Properties predicted by machine learning (not simulated directly):

With ML-DFT-r2SCAN, we obtain for the (0001) surface of InW₄N₃ (P6₃/mmc, no. 194) a surface energy per unit area of 1.2 J m-2.
Calculations on the (023) surface of ScO (Cmcm) with ML-DFT-r2SCAN yield a surface energy per unit area of 1.1 J m-2.